Surrogate-model predictions

{"formula": "4H-SiC", "sg": "P63mc", "case": "F on C's site next to Te on C's site", "xc": "ML-HSE06", "remark": "shallow levels aren't counted", "(2+/3+) charge transition level above the VBM [eV]": 1.85}
{"formula": "monoclinic hafnium dioxide", "sg": "P2₁/c", "case": "Cu_Hf–Liᵢ complex", "xc": "ML-predicted HSE06", "remark": "shallow levels aren't counted", "(2-/-) charge transition level above the VBM [eV]": 2.74}
{"formula": "β-Ga2O3", "sg": "C2/m", "case": "Ti on Ga's site next to interstitial Cu", "xc": "estimated HSE06", "binding energy of the complex for Ti_Ga⁰ + Cuᵢ⁻ -> (Ti_Ga-Cuᵢ)⁻ (isolated defects minus complex) [eV]": 0.26}
{"formula": "α-aluminium oxide", "case": "Ba_Al–Mg_Al complex", "xc": "estimated HSE06", "binding energy of the complex for Fermi level at the conduction band minimum (isolated defects minus complex) [eV]": -0.36}